Surrogate-model predictions

- β-Si3N4 (P63/m), Sn on Si's site next to interstitial Cr: ML-HSE06 (remark: shallow levels aren't counted) triple donor level (+3/+2) above Ev 0.11 eV
- diamond cubic Si (Fd-3m), Ag on Si's site next to Ge on Si's site: ML-estimated HSE06 Eb (Ag(Si)^+1 + Ge(Si)^0 → (Ag(Si)–Ge(Si))^+1, isolated defects minus complex) 0.14 eV
- wurtzite AlN, zirconium-arsenic pair (Zr(Al)–As(N)): ML-predicted HSE06 Eb (As(N)^0 + Zr(Al)^0 → (As(N)–Zr(Al))^0, isolated defects minus complex) 0.41 eV
- zinc-blende GaSb (F-43m, no. 216), rhenium-fluorine pair (Re(Ga)–F(Sb)): estimated HSE06 Eb (F(Sb)^-2 + Re(Ga)^0 → (F(Sb)–Re(Ga))^-2, isolated defects minus complex) 0.86 eV
- zinc-blende ZnTe, silicon interstitial migration, q=-2: ML-predicted HSE06 migration barrier 0.78 eV
- 4H-SiC (P63mc), Ti on Si's site next to Ti on Si's site: ML-predicted HSE06 Eb (Ti(Si)^0 + Ti(Si)^0 → (Ti(Si)–Ti(Si))^0, isolated defects minus complex) 0.11 eV
- hexagonal La2O3 (P-3m1, no. 164), carbon-carbon pair (C(O)–C(O)): surrogate HSE06 (remark: shallow levels aren't counted) transition level (-2/-4) above Ev 4.7 eV
- diamond-cubic Ge (Fd-3m), interstitial H next to interstitial N: estimated HSE06 Eb (EF at the CBM, isolated defects minus complex) 1.64 eV
- α-Al2O3, fluorine-titanium pair (F(i)–Ti(Al)): surrogate HSE06 (remark: shallow levels aren't counted) donor level (+1/0) above Ev 1.08 eV
- zinc-blende GaAs (F-43m, no. 216), silicon-indium pair (Si(As)–In(Ga)): ML-HSE06 Eb (In(Ga)^0 + Si(As)^-1 → (In(Ga)–Si(As))^-1, isolated defects minus complex) -0.04 eV
- sinoite (Si2N2O), sodium-arsenic pair (Na(Si)–As(Si)): ML-estimated HSE06 Eb (EF at the VBM, isolated defects minus complex) 0.06 eV
- m-HfO2, manganese-carbon pair (Mn(Hf)–C(O)): surrogate HSE06 Eb (C(O)^+6 + Mn(Hf)^-1 → (C(O)–Mn(Hf))^+5, isolated defects minus complex) 2.76 eV